Estimates for ideal, clean interfaces

P3221 SiO2(10-10) on P42/mbc SeO2(100)
functional: ML-r2SCAN+rVV10
work of separation W_sep: 1.79 J/m2